Estimated by a model fitted to DFT

Calculations on Nb-vacancy-assisted migration of Nb-site As in Nb (Im3̄m) (bcc) with ML-predicted r²SCAN yield a migration barrier of 1.11 eV.

Calculations on Si-vacancy-assisted migration of Si-site Bi in SiC (P6₃mc) (4H, neutral) with ML-estimated r²SCAN yield a migration barrier of 5.21 eV.

With estimated r²SCAN, we obtain for interstitial As diffusion in HfO₂ (Pca2₁) (polar orthorhombic, +3 charge state) a migration barrier of 2.15 eV.

With estimated r²SCAN, we obtain for interstitial F diffusion in Y₂O₃ (Ia3̄) (bixbyite, +1 charge state) a migration barrier of 2.09 eV.

Calculations on Al-vacancy-assisted migration of Al-site Si in AlAs (F4̄3m) (zinc-blende, -2 charge state) with ML-estimated HSE yield a migration barrier of 2.44 eV.

Calculations on C migration by the interstitial mechanism in Al2O3 (R-3c) (corundum, charge 0) with ML-predicted r²SCAN yield a migration barrier of 2.59 eV.

With estimated HSE, we obtain for interstitial Nb diffusion in La₂O₃ (P3̄m1) (hexagonal, +5 charge state) a migration barrier of 1.69 eV.

Calculations on P-vacancy-assisted migration of P-site I in GaP (F4̄3m) (zinc-blende, +1 charge state) with estimated r²SCAN yield a migration barrier of 2.96 eV.

With surrogate HSE, we obtain for interstitial W diffusion in ZnSe (F4̄3m) (zinc-blende, +2 charge state) a migration barrier of 1.18 eV.

With ML-predicted r²SCAN, we obtain for interstitial Fe diffusion in C (Fd3̄m) (diamond-cubic, +1 charge state) a migration barrier of 0.98 eV.

Calculations on N-vacancy-assisted migration of N-site I in AlN (P6₃mc) (wurtzite, -1 charge state) with estimated r²SCAN yield a migration barrier of 5 eV.

Calculations on interstitial Y diffusion in CdTe (F4̄3m) (zinc-blende, +3 charge state) with estimated HSE yield a migration barrier of 1.16 eV.

Calculations on Ge-vacancy-assisted migration of Ge-site Nb in GeO₂ (P4₂/mnm) (rutile, -3 charge state) with ML-r²SCAN yield a migration barrier of 3.18 eV.

With estimated r²SCAN, we obtain for interstitial Pd diffusion in Si₃N₄ (P6₃/m) (β-phase, +2 charge state) a migration barrier of 0.39 eV.

Calculations on interstitial Pt diffusion in WSe₂ (P6₃/mmc) (bulk 2H, +1 charge state) with surrogate r²SCAN yield a migration barrier of 1.03 eV.

Calculations on Mo migration by the interstitial mechanism in In2O3 (Ia-3) (bixbyite, charge +3) with ML-predicted HSE yield a migration barrier of 1.76 eV.

With ML-r²SCAN, we obtain for vanadium migration by the interstitial mechanism in InGaZnO4 (P2/m) (ordered crystalline, charge +5) a migration barrier of 1.6 eV.

Calculations on Ga-vacancy-assisted migration of Ga-site Nb in GaN (P6₃mc) (wurtzite, -2 charge state) with estimated r²SCAN yield a migration barrier of 2.5 eV.

Calculations on Si-vacancy-assisted migration of Si-site N in Si (Fd3̄m) (diamond-cubic, +2 charge state) with ML-estimated HSE yield a migration barrier of 3 eV.

With ML-HSE, we obtain for interstitial Cr diffusion in YF₃ (Pnma) (orthorhombic, +2 charge state) a migration barrier of 1.63 eV.

With ML-predicted r²SCAN, we obtain for Sc migration by the interstitial mechanism in TiO2 (P42/mnm) (rutile, charge +3) a migration barrier of 1 eV.

Calculations on interstitial Bi diffusion in BN (F4̄3m) (zinc-blende, +1 charge state) with ML-r²SCAN yield a migration barrier of 2.25 eV.

Calculations on O-vacancy-assisted migration of O-site Cl in ZrSiO₄ (I4₁/amd) (zircon-type, +1 charge state) with estimated r²SCAN yield a migration barrier of 4.15 eV.

With surrogate r²SCAN, we obtain for Ta-vacancy-assisted migration of Ta-site Sb in TaN (P6̄m2) (WC-type) a migration barrier of 3.53 eV.

With ML-r²SCAN, we obtain for interstitial Fe diffusion in HfSiO₄ (I4₁/amd) (zircon-type, +2 charge state) a migration barrier of 0.66 eV.

Calculations on P migration by the vacancy mechanism in CoSi2 (Fm-3m) (fluorite-type, on Co's site, paired with a vacancy of Co) with ML-estimated r²SCAN yield a migration barrier of 3.01 eV.

Calculations on Ru migration by the interstitial mechanism in InP (F-43m) (zinc-blende, charge +1) with surrogate HSE yield a migration barrier of 0.92 eV.

Calculations on Al-vacancy-assisted migration of Al-site As in Al (Fm3̄m) (fcc) with ML-r²SCAN yield a migration barrier of 0.87 eV.

Calculations on Zn-vacancy-assisted migration of Zn-site Nb in ZnS (F4̄3m) (zinc-blende, -1 charge state) with ML-estimated r²SCAN yield a migration barrier of 1.61 eV.

With ML-HSE, we obtain for vanadium migration by the interstitial mechanism in ZnTe (F-43m) (zinc-blende, charge 0) a migration barrier of 1.03 eV.

With ML-estimated r²SCAN, we obtain for interstitial vanadium diffusion in Sc₂O₃ (Ia3̄) (bixbyite, +5 charge state) a migration barrier of 2.04 eV.

Calculations on Ta migration by the vacancy mechanism in ZrO2 (P42/nmc) (tetragonal, on Zr's site, paired with a vacancy of Zr, charge -3) with ML-estimated r²SCAN yield a migration barrier of 3.41 eV.